According to ML-DFT-r2SCAN, Cs₂HgCd₂Te₃S (C2) (temperature: 300) has a mean lattice thermal conductivity with one isotope of each element at 300 K by the Boltzmann equation in r2SCAN of 0.301 W/(m K). At the ML-DFT-r2SCAN level, AgInCr₄S₈ (P-1) (at 300 kelvin) shows an isotopically pure lattice thermal conductivity of 3.6 W/(m K). At the ML-r2SCAN+rVV10 level, BaMn2As2 (P-3m1) (at 300 K) shows an isotopically pure lattice thermal conductivity of 6.5 W/(m K). At the ML-r2SCAN+U level, Hg₂TiO₄ (Fddd) (at 300 kelvin) shows an isotopically pure lattice thermal conductivity of 2.56 W/(m K).